Estimates for ideal, clean interfaces

ML-r²SCAN+rVV10 gives P63/mmc Cd(0001)/Pnma PbBr2(100) (remark: this method failed a lab check: work of separation) a work of separation per unit area of 0.2 J/m^2. ML-r²SCAN+rVV10 gives Fm-3m Al(100)/I4/mmm MoSi2(001) a work of separation per unit area of 2.4 J/m^2. ML-r²SCAN+rVV10 predicts that Pm-3m CuAu3(100)/P4/nmm BaHfN2(001) (remark: this method failed a lab check: work of separation) has a work of separation per unit area of 1.6 J/m^2. ML-r²SCAN+rVV10 gives Fm-3m VH2(111) on I4/mcm Nb5Si3(110) a work of separation per unit area of 3.2 J/m^2. ML-r²SCAN+rVV10 predicts that Pm-3m KMnF3(100)/P21/c NdS2(010) has a work of separation per unit area of 1 J/m^2. ML-r²SCAN+rVV10 gives R32 Ni3S2(10-11)/Fd-3m Si(100) (remark: this method failed a lab check: work of separation) a work of separation per unit area of 2.3 J/m^2. ML-r²SCAN+rVV10 predicts that Pbam Bi2Al4O9(010)/F-43m YNiSb(110) has a work of separation per unit area of 0.9 J/m^2. ML-r²SCAN+rVV10 gives P63/mmc K3Bi(0001)/Cmc21 Al4CO4(110) a work of separation per unit area of 0.7 J/m^2. ML-r²SCAN+rVV10 predicts that the β-NaFeO2-type MgSiN2(100)–Hf(0001) interface (remark: this method failed its lab check) has an interface separation energy of 2.7 J/m^2. ML-r²SCAN+rVV10 gives R-3m LiRhO2(10-14)/Fm-3m SrF2(111) a work of separation per unit area of 0.6 J/m^2. ML-r²SCAN+rVV10 predicts that P63/mmc Pt2B(10-10)/Cmc21 Ge2ON2(100) (remark: this method failed a lab check: work of separation) has a work of separation per unit area of 2.8 J/m^2. ML-r²SCAN+rVV10 gives the FeB-type HfSi(111)–CuAu(101) interface (remark: this method has passed no lab check, and failed one on pairs that react) an interface separation energy of 2.6 J/m^2. ML-r²SCAN+rVV10 predicts that C2/m Sr2Ru3O10(100)/R3m InGaZnO4(11-20) (remark: this method failed a lab check: work of separation) has a work of separation per unit area of 0.8 J/m^2. ML-r²SCAN+rVV10 predicts that Pmn21 Cu2ZnSiS4(010)/P-3m1 BaMg2Bi2(10-11) has a work of separation per unit area of 0.5 J/m^2. ML-r²SCAN+rVV10 gives P-3m1 PtSe2(0001) on Immm Nb3B4(001) a work of separation per unit area of 2.1 J/m^2. ML-r²SCAN+rVV10 predicts that Fm-3m TbAs(100)/Pna21 BiInO3(100) (remark: this method failed a lab check: work of separation) has a work of separation per unit area of 1.3 J/m^2. ML-r²SCAN+rVV10 predicts that Pm-3m TbMg(111) on C2/c SrAl4O7(100) (remark: this method failed a lab check: work of separation) has a work of separation per unit area of 1.8 J/m^2. ML-r²SCAN+rVV10 gives P63mc MoN(11-20)/R-3 MgPSe3(0001) (remark: this method failed a lab check: work of separation) a work of separation per unit area of 1.3 J/m^2. ML-r²SCAN+rVV10 gives Im-3m Mo(111) on I-42d MgGeP2(100) (remark: this method failed a lab check: work of separation) a work of separation per unit area of 3.6 J/m^2. ML-r²SCAN+rVV10 gives Fm-3m Ac(111)/P63/mmc Er(0001) a work of separation per unit area of 1.9 J/m^2. ML-r²SCAN+rVV10 gives Fm-3m LaS(100)/C2/m Ga4GeO8(20-1) (remark: this method failed a lab check: work of separation) a work of separation per unit area of 1.2 J/m^2. ML-r²SCAN+rVV10 gives Fm-3m VN(100)/Fm-3m Fe3Si(111) a work of separation per unit area of 2.8 J/m^2. ML-r²SCAN+rVV10 predicts that Fm-3m NbN(100) on R-3m TlBiS2(01-12) (remark: this method failed a lab check: work of separation) has a work of separation per unit area of 0.9 J/m^2. ML-r²SCAN+rVV10 gives Fm-3m YH2(111)/Fm-3m Cs2GeF6(111) (remark: this method failed a lab check: work of separation) a work of separation per unit area of 0.2 J/m^2. ML-r²SCAN+rVV10 gives Fm-3m CdF2(111) on P-3m1 SnS2(0001) a work of separation per unit area of 0.3 J/m^2. ML-r²SCAN+rVV10 gives P63/mmc Co(0001) on P42/mnm SnO2(110) (remark: this method failed a lab check: work of separation) a work of separation per unit area of 1.6 J/m^2. ML-r²SCAN+rVV10 gives Pm-3m BaMoO3(100)/P21/m ZrTe3(001) a work of separation per unit area of 1.2 J/m^2. ML-r²SCAN+rVV10 gives C2/m BaBiO3(111)/Pm-3m Na3OCl(110) a work of separation per unit area of 1 J/m^2. ML-r²SCAN+rVV10 gives Pnma PdGe(111)/Pnma ScAlO3(100) (remark: this method failed a lab check: work of separation) a work of separation per unit area of 1 J/m^2. ML-r²SCAN+rVV10 predicts that Cmcm CrB(021) on Pnma Ni3B(001) has a work of separation per unit area of 5.9 J/m^2. ML-r²SCAN+rVV10 gives F-43m ScPdSb(100)/P42/mnm MgSb2O6(100) a work of separation per unit area of 2.1 J/m^2. ML-r²SCAN+rVV10 gives the C49-type HfSi2(101)–Au(111) interface (remark: this method has passed no lab check, and failed one on pairs that react) an interface separation energy of 2.5 J/m^2.